# Properties predicted by machine learning for known or invented materials (not first-principles results)

* PdH on In2AsP(001): ML-r²SCAN with HSE06 band edges (remark: this method failed a lab check) electron barrier 0.0 eV
* AgCuSi2 in Cmcm, neutral vacancy on the Ag sublattice, Ag-rich limit: ML-r2SCAN meta-GGA formation energy 0.3 eV
* BiAgS2 in Pnma: ML-r²SCAN and r²SCAN+rVV10 electronic permittivity 10
* amorphous Ta69Hf31 oxide: ML-r²SCAN+rVV10 (remark: a learned potential made the glass) Young's modulus 105 GPa
* TiW(100) [bcc (100)] on top of NaInSe2(01-12): ML-r²SCAN+rVV10 (remark: this method failed a lab check) work of separation 2.3 J/m²
* CsYCoSe3 in Cmcm, (001) surface: ML-r2SCAN meta-GGA surface energy 0.4 J/m2
* FeAl6(001) on top of LaN(100): ML-r²SCAN+rVV10 (remark: this method failed a lab check) work of separation 2.1 J/m²
* BaHf0.25Ti0.75O3/SrTiO3 heterojunction grown on CaHf0.75Ti0.25O3(001): an ML model of a dielectric-dependent hybrid + SOC (remark: this method failed a lab check) electron barrier from the first layer into the second 0.2 eV
* 78.7SrO–10.1Al2O3–9MgO–2.2P2O5 glass (mol%): ML-r²SCAN+rVV10 (remark: a learned potential made the glass) Young's modulus 64 GPa
* Na2MnSe2S in C2/m: ML-r²SCAN and r²SCAN+rVV10 static dielectric constant 16
* Fe(110) on Sb2O3(100) (valentinite structure): ML-r²SCAN+rVV10 with HSE06 band edges electron barrier 1.1 eV
* Ca3YIr8 in R3m, neutral vacancy on the Y sublattice, Y-rich limit: ML-r2SCAN meta-GGA formation energy 4.0 eV
* amorphous Ba68Ti32 oxide: ML-r²SCAN with HSE06's shift (remark: a learned potential made the glass; this method failed a lab check) estimated Tauc gap 4.6 eV
* Sc3Cu2In4 in C2/m: ML-r2SCAN meta-GGA estimated band gap 0.0 eV
* NaGaSe2 in I-42d: ML-r²SCAN+rVV10 formation energy -1.0 eV/atom
* V3In in Pm-3n, (110) surface: ML-r2SCAN meta-GGA surface energy 2.0 J/m2
* CoV3O9 in C2/c, (100)-oriented surface: an ML model of the study of adsorption in HSE06+D4 (starting from r²SCAN's structures) adsorption energy of CO by HSE06+D4 -0.7 eV
* Pd9AgBi2 in R-3: ML-r2SCAN meta-GGA formation energy -0.2 eV/atom
* P-3m1 CaZn2As2(0001) on Pnma Sb2Se3(100), fit 2: ML-r²SCAN+rVV10 with HSE06 band edges valence offset (film less substrate) 1.2 eV
* Ni2SnS4 in Cmmm, temperature: 300: ML-r²SCAN+rVV10 mean lattice thermal conductivity with one isotope of each element at 300 K by the Boltzmann equation in r2SCAN 7 W/(m K)
* KNa2UI6 in R3: ML-r²SCAN+U electron effective mass 7 m_e
* U2PtAl3 in P63/mmc, (10-10)-oriented surface: ML-r2SCAN meta-GGA surface energy 1.5 J/m2
* Pbam Ca2SnO4(010) on P-3m1 SnS2(0001): ML-r²SCAN+rVV10 with HSE06 band edges valence offset (film less substrate) 0.4 eV
* GaSb in F-43m, (100)-oriented surface: ML-r2SCAN meta-GGA ionization potential 4.6 eV
* Sr3La4CeH3N9 in P-1: ML-r2SCAN meta-GGA electron effective mass 11 m_e
* CaPd4P2 in P42/mnm, (100)-oriented surface: ML-RPBE adsorption energy of CO by RPBE -1.0 eV
* Fr3CoO3 in Cmcm: ML-r²SCAN+U+rVV10 hole mass 12 m_e
* MoNi3/AlP(110) interface: ML-r2SCAN meta-GGA interface energy 0.8 J/m²
* amorphous Y44Al40H11Ti5 at 2.309 g/cm³: ML-r2SCAN meta-GGA (remark: a learned potential made the glass) static dielectric constant 16
* CrSnNbO6 in P42nm, (100) surface: ML-r2SCAN meta-GGA surface energy 1.4 J/m2
* Al2CrO6 in P42/mnm: ML-HSE06 hybrid DFT estimated band gap 0.9 eV
* Ca2Si in Pnma, interstitial C: an ML model of the study of a defect (r²SCAN, against HSE06's band edges) (remark: further charges may be stable) defect's formation energy in mid-gap, under the growth that favours it 1.9 eV